Machine-learning estimates.

[ML-TASK] Y4Si3GeSe12 (P21212): estimated band gap = 2.31 eV
[ML-HSE06] triclinic Y4MnOSe6 (P-1): electronic permittivity = 7.07
[ML-HSE06 + SOC] In0.8125Al0.125Ga0.0625As/In0.625Al0.375As0.75Sb0.25 on InP(001) (remark: this method failed a lab check): hole barrier from the first layer into the second = -0.19 eV
[ML-r2SCAN] tetragonal Na3LiTeO5 (I-4): shear modulus = 36.6 GPa
[ML-r2SCAN] EuIrIn4 (Cmcm): bulk modulus = 70 GPa
[ML-r2SCAN] monoclinic Li5SiP3 (Cc), (1 1 -1) facet, from the bulk band edges: ionization potential = 3.80 eV
[ML-r2SCAN] hexagonal TaSi2 (P6222), neutral Ta vacancy, Ta-rich: defect formation energy = 3.62 eV
[ML-r2SCAN] Zr3Cu4Si2 contact to CdSe(000-1): interface energy = -0.33 J/m²